Approximate values from a learned model for materials that may not exist (not first-principles results).

Crystal	Theory	Remark	Formation energy [eV/atom]
amorphous Ge50Ga7Se43	ML-r2SCAN+D3	a learned potential made the glass	-0.13
amorphous Si26Mg14O48N12	ML-r2SCAN meta-GGA	a learned potential made the glass	-2.50